Output of a DFT surrogate for materials that may not exist

Ir(111)/Mg-ended KMgF3(001) interface
functional: ML-r²SCAN+rVV10 with HSE06 band edges
electron barrier height: 5.43 eV

HfZrN2 (space group P4/mmm), neutral N vacancy, N-rich conditions
functional: ML-r2SCAN
formation energy E_f: 3.26 eV

MgBi2O4 (110) (space group P42/mbc)
functional: ML-r2SCAN
ionisation energy: 5.90 eV

K(110)/HfN(110) interface
functional: ML-r²SCAN+rVV10
remark: this method failed a lab check
W_sep: 1.20 J m-2

La2Y10Ga5Fe (space group P63mc)
functional: ML-r2SCAN
estimated VBM–CBM gap: 0.00 eV

MgYAlGeO6 (space group Pc)
functional: ML-HSE06
static dielectric constant: 15.6

crystalline Pt3Mo on amorphous HfO2, interfacial oxygen 2 nm⁻²
functional: ML-r2SCAN
remark: a learned potential made the glass
rigid work of separation: 2.61 J m-2

amorphous silicon lanthanum oxynitride (La/(Si+La) = 0.48, N/(N+O) = 0.49)
functional: ML-r²SCAN with HSE06's shift
remark: a learned potential made the glass; this method failed a lab check
estimated Tauc gap: 3.90 eV

Y in the Al matrix (T = 650 K)
functional: ML-r2SCAN
GB segregation free energy: -0.92 eV

ErCuSc4S8 (space group P-1)
functional: ML-r2SCAN
static dielectric constant: 18.0

amorphous La0.7Hf0.3O1.41N0.16 on InGaAs2
functional: ML-r²SCAN with hybrid band edges
remark: a learned potential made the glass; this method failed a lab check
conduction band discontinuity (barrier for electrons): 2.61 eV

Al(110)/1L BiOBr
functional: ML-r²SCAN+rVV10 with HSE06 band edges
remark: this method failed a lab check
electron barrier height: -0.51 eV

ε-GaSe(0001)/TiO2(100) [P42/mnm] heterointerface
functional: ML-r²SCAN+rVV10 with HSE06 band edges
VBM of the film relative to the substrate: 2.71 eV

interface of Al0.9375Ga0.0625As0.5P0.5 with Al0.625Ga0.375As0.25P0.75, strained to GaP (001)
functional: ML-HSE06 with spin–orbit coupling
remark: this method failed a lab check
VBM of the first layer relative to the second layer: -0.02 eV

interface of YSc0.75In0.25O3 with KNbO3, strained to YLuO3 (001)
functional: an ML model of a dielectric-dependent hybrid with spin–orbit coupling
remark: this method failed a lab check
VBM of the first layer relative to the second layer: -0.31 eV

SrPdCd4 (space group Pmma)
functional: ML-r²SCAN+rVV10
B0: 56 GPa

W5Si3 on N-terminated diamond(111)
functional: ML-r2SCAN
interface energy E_int: 4.89 J m-2

SrBi2O4 (space group Pnma)
functional: ML-r²SCAN+rVV10
shear modulus G: 30.1 GPa

Lu3In2C2 (space group P-3m1)
functional: ML-r2SCAN
estimated VBM–CBM gap: 0.00 eV

amorphous As68Ta11Se21
functional: ML-r2SCAN
remark: a learned potential made the glass
static dielectric constant: 16.3

Nb2CoGeC2 (space group Fmm2)
functional: ML-r2SCAN
estimated VBM–CBM gap: 0.00 eV

Ba7MgRu16O48 (space group P31m)
functional: ML-HSE06
estimated VBM–CBM gap: 1.90 eV

YTaRu4Mg2 (space group P4/mmm)
functional: ML-r2SCAN
B0: 155 GPa

Ti5Si3 on top of BP(110)
functional: ML-r2SCAN
interface energy E_int: 1.17 J m-2